ML estimates for materials that may not exist (not first-principles results).

When Sr4Mg3Zn3F19 (C2/m) is calculated with ML-r²SCAN, the cohesive energy is 4.69 eV per atom.
When FeHg4GaTe2 (R3m) is calculated with ML-r²SCAN, the absolute DOS spin polarization at E<sub>F</sub> is 0.4 %.